ML estimates for materials that may not exist:

Q: What does ML-DFT-r2SCAN give for the (1 0 0) surface of tetragonal SbCl₄F [I4̄, no. 82]?
A: The valence band maximum below the vacuum level is 8.47 eV.

Task: estimate the ML-r2SCAN+rVV10 result for triclinic Ba₃Ra₂SiIrPt [P1, no. 1].
Answer: bulk modulus B_0 18.4 GPa

Task: estimate the ML-r2SCAN+rVV10 result for glassy germanium-arsenic-selenium (26 at.% Ge, 7 at.% As and 67 at.% Se) (remark: a learned potential made the glass).
Answer: formation energy per atom (E_form) -0.16 eV per atom

Q: What does ML-DFT-r2SCAN give for monoclinic Zr₂Pd₆Ga [C2/m, no. 12]?
A: The enthalpy of formation is -0.74 eV per atom.